# ML estimates for real and hypothetical materials

LaCu2 in P6/mmm; ML-r2SCAN; magnitude of the spin polarization at the Fermi level: 4 %
CeBiPuO2 in I4mm; ML-r2SCAN; magnitude of the spin polarization at the Fermi level: 47 %